| Formula | Symmetry | System | Theory | Remark | Result |
|---|---|---|---|---|---|
| ordered Al0.5In0.5Sb0.25P0.75(110) slab | Cmc21, No. 36 | from the bulk band edges | ML-r2SCAN+rVV10 | - | ionization potential 5.23 eV |
| ZnSe2 (100) deposited on GdInO3 (10-10) | - | - | ML-r2SCAN+rVV10 with HSE06 band edges | 4f levels left out | barrier height for holes going from ZnSe2 to GdInO3 2.16 eV |
| Si-Ca-B-Y-O-N glass (cation ratio Si:Ca:B:Y = 50:27:14:9, N/(N+O) = 0.07) | - | - | ML-r2SCAN with HSE06's shift | a learned potential made the glass; this method failed a lab check | predicted band gap energy by the Tauc method 6.02 eV |
| KTaO3/NaTaO3 on KTaO3(001) | - | - | an ML model of a dielectric-dependent hybrid + SOC | this method failed a lab check | barrier height for holes going from KTaO3 to NaTaO3 -0.02 eV |
| Ba3Ge2Al6O16 | P-1, No. 2 | - | ML-r²SCAN | - | static relative permittivity 8.9 |
| La4Na5Si4O16F | I-4, No. 82 | - | ML-r2SCAN, quasi-harmonic to first order | - | αV/3 at room temperature (r2SCAN) 12.6 ×10⁻⁶ K⁻¹ |
| AgLa4Te2Se | P2/m, No. 10 | - | ML-r2SCAN+rVV10 | - | plasma frequency ωp 2.33 eV |
| gold (Au) | Fm-3m, No. 225 | dilute Ru impurity | ML-r²SCAN | - | solution energy referenced to the solute's elemental chemical potential 1.41 eV |